Values estimated by a neural network for possibly hypothetical materials (not simulated directly):

When Ga₄InAl₄La₃ [Pmm2, no. 25] is calculated with ML-r²SCAN, the bulk resistivity at room temperature is 38 micro-ohm cm.

When Zn₅Sc₄Ca [P4/mmm, no. 123] is calculated with ML-r²SCAN, the bulk resistivity at room temperature is 32 micro-ohm cm.

When V2CuN [P63/mmc] is calculated with ML-GGA-PBEsol, the bulk resistivity at room temperature is 47 micro-ohm cm.

We ran ML-r²SCAN on Pt₃Sc₃Hf₂ [P6₃/mcm, no. 193] and found that its bulk resistivity at room temperature is 126 micro-ohm cm.

We ran ML-r²SCAN on YRhGa [Pnma] and found that its bulk resistivity at room temperature is 48 micro-ohm cm.

When ScCo3Ge2 [C2/m] is calculated with ML-r²SCAN, the bulk resistivity at room temperature is 66 micro-ohm cm.

We ran ML-r²SCAN on Ni₉In₄Lu₂B₂C₂ [C2/m, no. 12] and found that its bulk resistivity at room temperature is 38 micro-ohm cm.

When Rh₃Sr₇ [C2/m, no. 12] is calculated with ML-r²SCAN, the bulk resistivity at room temperature is 51 micro-ohm cm.

When TiGe₃ [C2/c, no. 15] is calculated with ML-GGA-PBEsol, the bulk resistivity at room temperature is 27 micro-ohm cm.

When Ti7ReN8 [Fm-3m] is calculated with ML-r²SCAN, the bulk resistivity at room temperature is 40 micro-ohm cm.

When RhY₂Ge₆ [P4₁, no. 76] is calculated with ML-r²SCAN, the bulk resistivity at room temperature is 69 micro-ohm cm.

When Zn₂Sc [I4/mmm, no. 139] is calculated with ML-PBEsol with spin–orbit coupling, the bulk resistivity at room temperature is 20 micro-ohm cm.

We ran ML-r²SCAN on NaZrSiAs [P4/nmm, no. 129] and found that its bulk resistivity at room temperature is 23 micro-ohm cm.

When InW5Au2SeS [P4/mmm] is calculated with ML-r²SCAN, the bulk resistivity at room temperature is 40 micro-ohm cm.

We ran ML-r²SCAN on Fe₂Mg [P6₃/mmc, no. 194] and found that its bulk resistivity at room temperature is 19 micro-ohm cm.

When Hf₃Se [Pm3̄n, no. 223] is calculated with ML-GGA-PBEsol, the bulk resistivity at room temperature is 63 micro-ohm cm.

We ran ML-r²SCAN on Ni₇Ca₃C₂ [R3̄m, no. 166] and found that its bulk resistivity at room temperature is 40 micro-ohm cm.

We ran ML-r²SCAN on Y₃Sr₂Te₆ [C2/m, no. 12] and found that its bulk resistivity at room temperature is 44 micro-ohm cm.

When SrY14Cd2S13 [Imma] is calculated with ML-r²SCAN, the bulk resistivity at room temperature is 45 micro-ohm cm.

We ran ML-r²SCAN on GaPt₉Nb₂ [P4/mmm, no. 123] and found that its bulk resistivity at room temperature is 56 micro-ohm cm.

When CuNiHg2PdAu [P-3c1] is calculated with ML-r²SCAN, the bulk resistivity at room temperature is 10 micro-ohm cm.

When Co₄TiGdN₄ [P4mm, no. 99] is calculated with ML-GGA-PBEsol, the bulk resistivity at room temperature is 40 micro-ohm cm.

When Al₅W₆ [Ibam, no. 72] is calculated with ML-r²SCAN, the bulk resistivity at room temperature is 55 micro-ohm cm.

We ran ML-r²SCAN on MnFe21Ni9Ge14 [P-1] and found that its bulk resistivity at room temperature is 59 micro-ohm cm.

When MgIr2Ga [P4/mmm] is calculated with ML-GGA-PBEsol, the bulk resistivity at room temperature is 4.0 micro-ohm cm.

When Ga₃RuLa₄ [Pmm2, no. 25] is calculated with ML-GGA-PBEsol, the bulk resistivity at room temperature is 162 micro-ohm cm.

When Li2C5N7 [C2/m] is calculated with ML-r²SCAN, the bulk resistivity at room temperature is 67 micro-ohm cm.

When V₂Er [Fd3̄m, no. 227] is calculated with ML-PBEsol with spin–orbit coupling, the bulk resistivity at room temperature is 125 micro-ohm cm.

We ran ML-PBEsol with spin–orbit coupling on arsenic monosulfide (AsS) [Fm3̄m, no. 225] and found that its bulk resistivity at room temperature is 14 micro-ohm cm.

We ran ML-PBEsol with spin–orbit coupling on SnCu₃ [P6₃/mmc, no. 194] and found that its bulk resistivity at room temperature is 7 micro-ohm cm.

We ran ML-r²SCAN on chromium diantimonide (CrSb₂) [Pmm2, no. 25] and found that its bulk resistivity at room temperature is 60 micro-ohm cm.

We ran ML-r²SCAN on CoY₃Ge₂ [C2, no. 5] and found that its bulk resistivity at room temperature is 180 micro-ohm cm.